Calculated results with some random noise added

silicon, nearest-neighbor pair of Sn at a Si site and substitutional B on the Si sublattice by approximate HSE06 => binding energy of the neutral pair 0.65 eV